Compound; Symmetry; Functional; Result
Sn2Zn2SrO7; Cmcm; ML-r2SCAN; electronic permittivity 4.05
MnSr2OF6; Cc; ML-HSE06; electronic permittivity 2.63
In6Cs4SiTe19; P6_3/m; ML-r2SCAN; electronic permittivity by r2SCAN 7.97
TiPbO3; R3m; ML-HSE06; electronic permittivity 6.04